ML-r2SCAN with HSE06 band edges gives ZrB₁₂/Si (110) (remark: this method failed a lab check) an electron barrier of 0.4 eV.
ML-r2SCAN with HSE06 band edges gives LaOs₂/AlN (0001) (remark: this method failed a lab check) an electron barrier of 2.6 eV.